Within an ML model of a dielectric-dependent hybrid + spin-orbit coupling, the junction between SrZr$_{x}$Ge$_{1-x}$O$_{3}$ (x = 0.25) and KTaO$_{3}$ on Sr$_{0.5}$Pb$_{0.5}$TiO$_{3}$(001) (remark: this method failed a lab check) is found to have a conduction band lineup (KTaO$_{3}$ measured from SrZr$_{0.25}$Ge$_{0.75}$O$_{3}$) of -1.09 eV.
Within ML-r2SCAN+rVV10 with HSE06 band edges, Mo(110)/tetragonal zirconia-structured ZrO$_{2}$(001) is found to have an n-type Schottky barrier of 1.28 eV.
Within ML-r2SCAN+rVV10 with HSE06 band edges, Pa on O's site in Pa2O4Se (R-3m) (in the growth that favours it most) (remark: further charges may be stable) is found to have a formation energy with the Fermi level at midgap of 4.42 eV.
Within ML-r2SCAN+rVV10, Pb(111)/WC-terminated W$_{2}$C(110) (remark: this method failed a lab check) is found to have a work of separation (WoS) of 1.96 J/m^2.